These calculated values have been blurred a little, so none is exact

## β-Ga2O3, substitutional Hf on the Ga site adjacent to Ge at a site normally held by Ga
approximate HSE06 results
remark: at or just beyond a band edge in HSE06
+2/0 ionization level above the VBM: 4.08 eV

## zinc-blende GaSb, Zn(Ga) diffusing via V(Ga) in the -4 charge state
approximate HSE06 results
remark: The guest and the vacancy have formal charges of one sign, so they may repel, and be kept together only by the definition
rate-limiting migration barrier (in all three dimensions): 1.89 eV

## monoclinic ZrO2, Cl on O's site next to a vacancy of Zr
approximate HSE06 results
remark: Cl_O–v_Zr can rearrange into a lower defect; the host may rearrange around v_Zr(-2); v_Zr can rearrange into a lower defect
binding energy associated with Cl_O(+1) + v_Zr(-2) → Cl_O–v_Zr(-1): 3.29 eV

## crystalline InGaZnO4, with Ga and Zn ordered in rows, F on O's site next to Si on Ga's site
approximate HSE06 results
equilibrium binding energy at the valence band's top: -0.6 eV